Rough figures, taken from calculations and perturbed at random

Ge, Pt on interstitial sites [0], diamond-cubic / approximate HSE06 / migration energy (in all three dimensions) 0.29 eV
YF3, interstitial Co atoms in charge state 0, orthorhombic, unpaired electrons: 1 / approximate r2SCAN / migration barrier (along [0 1 0]) 0.43 eV
InGaAs2 in P-4m2, Mg(i) in the +2 charge state, ordered zinc-blende / approximate r2SCAN / energy barrier for diffusion (excluding formation) (within the (0 0 1) plane) 1.17 eV
bixbyite Y2O3, vacancy-mediated F_O (V_O partner) with charge +3 / approximate HSE06 (remark: The guest and the vacancy have formal charges of one sign, so they may repel, and be kept together only by the definition) / activation energy for migration (in all three dimensions) 0.86 eV
fluorite-type NiSi2, Co(Ni) diffusing via V(Ni) / approximate r2SCAN (remark: The final single points moved r2SCAN's barrier by +0.30 eV, so it depends on the k-points, or on which electronic state a run finds; In r2SCAN the search met a form with two or more host atoms on other elements' sites, 2.0 eV under the path's top; The r2SCAN search in 96 sites also met a path whose top is at only about 3.0 eV) / migration barrier (in all three dimensions) 3.77 eV
ZnTe in F-43m, N in interstitial configuration [-1], zinc-blende / approximate r2SCAN (remark: The final single points moved r2SCAN's barrier by +0.13 eV, so it depends on the k-points, or on which electronic state a run finds) / long-range migration barrier (in all three dimensions) 0.4 eV
BAs, Cr(i) [+1], zinc-blende, unpaired electrons: 5 / approximate r2SCAN / migration barrier (in all three dimensions) 2.11 eV
C in Fd-3m, substitutional B on the C sublattice diffusing with a C vacancy in the -1 charge state, diamond-cubic, unpaired electrons: 2 / approximate HSE06 / migration barrier (in all three dimensions) 4.73 eV
Al2O3, La_i in charge state +3, corundum / approximate r2SCAN (remark: r2SCAN's barrier changed by -0.49 eV from the smaller supercell to the larger, so it may not be converged in the cell's size; In r2SCAN a form with the displaced host atom further from the guest, or the host further rearranged, lies up to 0.6 eV below the lowest compact form) / migration barrier (in all three dimensions) 4.76 eV
BN, interstitial Si atoms [+2], zinc-blende / approximate r2SCAN / migration barrier (in all three dimensions) 4.3 eV
indium phosphide (InP), interstitial vanadium diffusion, charge state +3, unpaired electrons: 2 / approximate DFT-r2SCAN (remark: The program warned of excitonic_instability at the lowest form or on the highest hop, so an electronic state may not be the lowest) / energy barrier for three-dimensional migration 1.54 eV
GeO2, substitutional F on the O sublattice diffusing with a O vacancy in charge state +1, rutile / approximate r2SCAN / migration energy (in all three dimensions) 3.53 eV
TiO2 in I41/amd, C migration by the interstitial mechanism, anatase, charge +4 / approximate HSE06 / long-range migration barrier (in all three dimensions) 1.54 eV
In2O3 in Ia-3, Pt_int in the +2 charge state, bixbyite / approximate r2SCAN (remark: r2SCAN's barrier changed by +0.32 eV from the smaller supercell to the larger, so it may not be converged in the cell's size) / migration energy (in all three dimensions) 1.46 eV
GaN, Sb_i carrying total charge -1, wurtzite / approximate HSE06 (remark: In r2SCAN a form with the displaced host atom further from the guest, or the host further rearranged, lies up to 0.3 eV below the lowest compact form) / hopping barrier for long-range diffusion (within the (0 0 1) plane) 2.29 eV
3C-SiC, vacancy-mediated Te_Si (V_Si partner) [+1], unpaired electrons: 1 / approximate r2SCAN / migration barrier (in all three dimensions) 5.76 eV